# Predictions of a model fitted to DFT (not simulated directly)

- CaNi/amorphous ZrO2 interface: ML-DFT-r2SCAN (remark: a learned potential made the glass) unrelaxed interfacial separation energy per unit area 2.8 J m-2
- crystalline Rh3Ta/amorphous Al2O3 interface, with 7 interfacial O atoms per nm²: ML-DFT-r2SCAN (remark: a learned potential made the glass) unrelaxed interfacial separation energy per unit area 2.6 J m-2
- W3Mg/amorphous ZrO2 interface: ML-DFT-r2SCAN (remark: a learned potential made the glass) unrelaxed interfacial separation energy per unit area 2.5 J m-2
- Ag3Cr on amorphous Al2O3: ML-DFT-r2SCAN (remark: a learned potential made the glass) unrelaxed interfacial separation energy per unit area 0.8 J m-2